Properties predicted by machine learning for real and hypothetical materials (not simulated directly):

ML-r2SCAN+rVV10 gives amorphous Ga52Fe20W15Ge13 oxide (remark: a learned potential made the glass) a formation energy of -2.02 eV atom⁻¹.